Machine-learning estimates, not calculations

Calculations on a film of tetragonal Ti5Si4(101) on tetragonal MoB(001) with surrogate r²SCAN+rVV10 yield a work of separation of 4.2 J/m². Calculations on CuPd(110) on Ta-ended Ta2N(10−11) (ε-Fe2N structure) with surrogate r²SCAN+rVV10 (remark: this method has passed no lab check, and failed one on pairs that react) yield a work of separation of 4.5 J/m². Calculations on P-3m1 Ni2In3(01-11) on Pm-3m PaIr3(100) with surrogate r²SCAN+rVV10 yield a work of separation of 3.2 J/m². With surrogate r²SCAN+rVV10, we obtain for Fm-3m Ag(111) on Pm-3m CoAl(110) a work of separation of 2.5 J/m². Calculations on a film of cubic ScRh3(110) on cubic CoGa(110) with surrogate r²SCAN+rVV10 yield a work of separation of 4.1 J/m². With surrogate r²SCAN+rVV10, we obtain for a film of tetragonal V3B2(100) on orthorhombic SrN6(001) (remark: this method failed a lab check: work of separation) a work of separation of 2.5 J/m². Calculations on a film of tetragonal Hf2Ge(112) on rhombohedral MgB9N(0001) with surrogate r²SCAN+rVV10 (remark: this method failed a lab check: work of separation) yield a work of separation of 3.9 J/m². With surrogate r²SCAN+rVV10, we obtain for a film of orthorhombic VB(010) on hexagonal CdSe(10-10) (remark: this method failed a lab check: work of separation) a work of separation of 1.7 J/m². With surrogate r²SCAN+rVV10, we obtain for a film of tetragonal Cu2CdGeTe4(001) on tetragonal Sr3Ti2O7(001) a work of separation of 0.6 J/m². Calculations on a film of cubic YSe(100) on tetragonal TiAl(001) with surrogate r²SCAN+rVV10 yield a work of separation of 2.5 J/m². With surrogate r²SCAN+rVV10, we obtain for a film of rhombohedral Ti5Al2C3(0001) on hexagonal Ta5N6(0001) a work of separation of 2.7 J/m². With surrogate r²SCAN+rVV10, we obtain for a film of tetragonal PdHg(101) on tetragonal Rb2HgO2(101) (remark: this method failed a lab check: work of separation) a work of separation of 0.5 J/m².